Predictions of a model fitted to DFT for real and hypothetical materials

formula & symmetry & case & method & remark & result \\
\hline
MgWO4 (magnesium tungstate) & P2/c & (010) slab & ML-r2SCAN & - & IP 7.29 eV \\
Hf3O3N2 & Pmc21 & (101) slab & ML-r2SCAN & - & E_surf 1.31 J m⁻² \\
RuNbSb & F-43m & rhenium interstitial, at the chemical potential limit most favorable to the defect & ML-r²SCAN with HSE06 band edges & further charges may be stable & defect formation energy with E_F halfway between the VBM and CBM 3.30 eV \\
interface between CrB and Ge(111) & - & - & ML-r²SCAN with HSE06 band edges & this method failed a lab check & n-type Schottky barrier 0.61 eV \\
a-Tb2Si2O7–GaN interface & - & - & ML-r²SCAN with hybrid band edges & a learned potential made the glass; this method failed a lab check; 4f levels left out & ΔE_c (insulator minus the semiconductor) 2.77 eV \\
Nb & Im-3m & dilute Zr solute & ML-r2SCAN & - & heat of solution with respect to the pure elemental solute 0.41 eV \\
Ca3SbCl3 & Pm-3m & - & ML-HSE06 & - & estimated E_g 2.44 eV \\
amorphous Ge12Si7S49Te32 & - & - & an ML model of a learned potential & - & specific mass 3.53 g/cm³ \\
monolayer SnS on graphite & - & - & ML-r²SCAN+rVV10 & - & unrelaxed separation energy per unit area 0.31 J m⁻² \\
Al3Zr4P6 & P63/mmc & neutral phosphorus-site vacancy, in the phosphorus-rich limit & ML-r2SCAN & - & E_f 2.95 eV \\
β-AlGaO3/β-AlIn0.25Ga0.75O3 heterojunction, pseudomorphic on β-Al1.25In0.25Ga0.5O3(010) & - & - & an ML model of a dielectric-dependent hybrid + spin-orbit coupling & this method failed a lab check & band offset VBM(first layer) − VBM(second layer) 0.07 eV \\
AlB2-type ytterbium disilicide & - & (21-30) slab & ML-r²SCAN+rVV10 & - & electron work function 4.01 eV \\
YB2 on Si(001), with segregated P & - & - & ML-r²SCAN with HSE06 band edges & this method failed a lab check & n-type Schottky barrier 0.36 eV \\
InAsP (P fraction 0.375)/InAlAs (In fraction 0.3125) heterojunction, pseudomorphic on InP(001) & - & - & ML-HSE06 + spin-orbit coupling & this method failed a lab check & band offset CBM(second layer) − CBM(first layer) 0.79 eV \\
Rh4Ba3P2 & C2/m & - & ML-r²SCAN+rVV10 & - & Drude plasma energy ħΩ_p 2.74 eV \\
Cs2Sn3PoBiCl9 & P-1 & - & ML-HSE06 & - & high-frequency dielectric constant 4.34 \\
interface between Sm and AlSb(110) & - & - & ML-r2SCAN & - & energy per unit interface area -1.90 J m⁻² \\
VSn4InLa18O36 & P3 & - & ML-HSE06 & - & estimated E_g 2.16 eV \\
SbRh2AsTe2 & P21 & - & ML-r²SCAN+rVV10 & - & bulk modulus B 126 GPa \\
ZnAgAsS3 & Cc & bismuth on the sulfur site, at the chemical potential limit most favorable to the defect & ML-r²SCAN with HSE06 band edges & further charges may be stable & defect formation energy with E_F halfway between the VBM and CBM 2.28 eV \\
Sr3AgSbO6 & R-3c & - & ML-r2SCAN & - & high-frequency dielectric constant 3.78 \\
MnPd9Te2 & P4/mmm & - & ML-r2SCAN & - & enthalpy of formation -0.24 eV atom⁻¹ \\
SrOSe & I4/mmm & paired O-on-Se and Se-on-O antisites, charge: 0 & ML-r2SCAN & - & defect formation energy E_form of a closely spaced antisite pair 3.22 eV \\
Ca3Si5Ni2P10 & P3221 & (10-12) slab & ML-r2SCAN & - & IP 4.66 eV \\
NpCuTe2 & P21/c & - & ML-r²SCAN+rVV10 & - & effective mass of holes 0.70 m₀ \\
Ru(10-10) [P63/mmc]/RbSmO2(0001) [R-3m] junction & - & - & ML-r²SCAN+rVV10 & this method failed a lab check & interfacial work of separation 0.46 J m⁻² \\
sillenite-type Bi12GeO20 & - & - & ML-r2SCAN & without LO-TO splitting & highest optical phonon frequency at Γ 709 1/cm \\
C12H22SrO14 & C2 & - & ML-r²SCAN+rVV10 & without LO-TO splitting & highest optical phonon frequency at Γ 3541 1/cm \\
Be31CuO32 & Fmm2 & - & ML-r2SCAN & - & effective mass of holes 16.2 m₀ \\
CuAgF3 & P21/c & - & ML-r²SCAN+U & - & CBM effective mass 9.7 m₀ \\
FeAg7La6Sr2O20 & Pm & - & ML-r²SCAN+U & - & enthalpy of formation -2.16 eV atom⁻¹ \\
LaScO3/PbSnO3 heterojunction, pseudomorphic on SrHf0.5Ti0.5O3(001) & - & - & an ML model of a dielectric-dependent hybrid + spin-orbit coupling & this method failed a lab check & band offset VBM(first layer) − VBM(second layer) -0.56 eV \\